Task: estimate the ML-r²SCAN+rVV10 result for Ba2Ta2O7 (I4/mmm).
Answer: mean electron mass 0.6 electron masses

Q: What does ML-DFT (r2SCAN) give for Mg3CdGa8O16 (P2)?
A: The mean electron mass is 0.3 electron masses.

Task: estimate the ML-DFT (r2SCAN) result for Mn2SiO4 olivine.
Answer: mean electron mass 0.4 electron masses

Task: estimate the ML-r²SCAN+rVV10 result for Cu2SnO5 (Cmcm).
Answer: mean electron mass 1.9 electron masses